Estimated by a model fitted to DFT

ML-estimated r2SCAN+rVV10 run on Fm-3m LaMg3(110) on I4/mmm TiGa3(112) finished: work of separation = 2.06 J/m²
ML-estimated r2SCAN+rVV10 run on cubic LaSb(100) on a trigonal NiTe2(0001) substrate finished: work of separation = 0.79 J/m²
ML-estimated r2SCAN+rVV10 run on hexagonal Hf(10-10) on a cubic TmAu(100) substrate finished: work of separation = 3.29 J/m²
ML-estimated r2SCAN+rVV10 run on tetragonal Co2B(101) on a 1T'-MoTe2(001) substrate finished: work of separation = 1.24 J/m²
ML-estimated r2SCAN+rVV10 run on perovskite SrBiO3(010) on a cubic ZrO2(110) substrate finished: work of separation = 1.87 J/m²
ML-estimated r2SCAN+rVV10 run on orthorhombic SrCaSi(100) on a chalcopyrite CuBS2(103) substrate finished: work of separation = 1.27 J/m²
ML-estimated r2SCAN+rVV10 run on hexagonal MnBi(10-10) on a 1:2 ordered perovskite Ba3MgNb2O9(11-20) substrate (remark: this method failed a lab check: work of separation) finished: work of separation = 0.75 J/m²
ML-estimated r2SCAN+rVV10 run on tetragonal NbAs(001) on an orthorhombic Si2CN4(100) substrate (remark: this method failed a lab check: work of separation) finished: work of separation = 3.16 J/m²
ML-estimated r2SCAN+rVV10 run on R-3c Zr3O(0001) on Fm-3m Rh2P(111) finished: work of separation = 4.12 J/m²
ML-estimated r2SCAN+rVV10 run on Fm-3m Pd(100) on P4/nmm PrOBr(001) (remark: this method failed a lab check: work of separation) finished: work of separation = 0.71 J/m²
ML-estimated r2SCAN+rVV10 run on film of Co(0001) on Ti-terminated Ti2AlN(0001) (remark: this method has passed no lab check, and failed one on pairs that react) finished: work of separation = 5.26 J/m²
ML-estimated r2SCAN+rVV10 run on cubic La(111) on a cubic ScPtSb(110) substrate (remark: this method failed a lab check: work of separation) finished: work of separation = 2.22 J/m²
ML-estimated r2SCAN+rVV10 run on orthorhombic Si2N2O(110) on a monoclinic ScTaO4(010) substrate finished: work of separation = 2.53 J/m²
ML-estimated r2SCAN+rVV10 run on cubic Co2MnGa(110) on a tetragonal Nd2O2Te(103) substrate (remark: this method failed a lab check: work of separation) finished: work of separation = 1.48 J/m²
ML-estimated r2SCAN+rVV10 run on Fm-3m PtSn2(110) on P2/c YTaO4(11-1) (remark: this method failed a lab check: work of separation) finished: work of separation = 0.42 J/m²
ML-estimated r2SCAN+rVV10 run on rhombohedral Y2C(0001) on a trigonal HfS2(0001) substrate (remark: this method failed a lab check: work of separation) finished: work of separation = 2.73 J/m²
ML-estimated r2SCAN+rVV10 run on hexagonal Ta2GaC(0001) on a monoclinic TaSb2(001) substrate finished: work of separation = 4.31 J/m²
ML-estimated r2SCAN+rVV10 run on tetragonal TaTe4(100) on a tetragonal Nb3Si2(100) substrate finished: work of separation = 2.16 J/m²
ML-estimated r2SCAN+rVV10 run on fcc Cu(111) on a fcc Ac(100) substrate finished: work of separation = 2.42 J/m²
ML-estimated r2SCAN+rVV10 run on orthorhombic BaCeO3(010) on a hexagonal PrBr3(11-20) substrate finished: work of separation = 0.36 J/m²
ML-estimated r2SCAN+rVV10 run on body-centered tetragonal In(001) on a kesterite Cu2ZnGeTe4(100) substrate (remark: this method failed a lab check: work of separation) finished: work of separation = 0.9 J/m²
ML-estimated r2SCAN+rVV10 run on P63/mmc Sr(10-11) on I41/amd Sn(110) finished: work of separation = 1.76 J/m²
ML-estimated r2SCAN+rVV10 run on tetragonal TiAl3(112) on a tetragonal BiOF(001) substrate (remark: this method failed a lab check: work of separation) finished: work of separation = 1.07 J/m²
ML-estimated r2SCAN+rVV10 run on orthorhombic Pd3B(001) on a trigonal Te(10-10) substrate (remark: this method failed a lab check: work of separation) finished: work of separation = 1.44 J/m²
ML-estimated r2SCAN+rVV10 run on P63/mmc Nb2AlC(0001) on P63/mmc Cd(0001) finished: work of separation = 3.43 J/m²
ML-estimated r2SCAN+rVV10 run on bcc Ta(110) on a hexagonal HfB2(11-20) substrate finished: work of separation = 4.95 J/m²
ML-estimated r2SCAN+rVV10 run on hexagonal WC(10-10) on a hexagonal SrCuAs(10-10) substrate (remark: this method failed a lab check: work of separation) finished: work of separation = 1.66 J/m²
ML-estimated r2SCAN+rVV10 run on tetragonal YSi2(001) on a tetragonal K2UO4(001) substrate (remark: this method failed a lab check: work of separation) finished: work of separation = 0.38 J/m²
ML-estimated r2SCAN+rVV10 run on hexagonal Zr5Al3C(0001) on a hexagonal CdSe(0001)A substrate (remark: this method failed a lab check: work of separation) finished: work of separation = 1.95 J/m²
ML-estimated r2SCAN+rVV10 run on body-centered tetragonal In(110) on a 413 MAX phase AlTi4N3(0001) substrate finished: work of separation = 3.04 J/m²
ML-estimated r2SCAN+rVV10 run on Pnma NiSi(001) on R-3 Y6WO12(01-12) (remark: this method failed a lab check: work of separation) finished: work of separation = 1.98 J/m²
ML-estimated r2SCAN+rVV10 run on tetragonal MoO2(101) on an orthorhombic LaRh(001) substrate finished: work of separation = 2.59 J/m²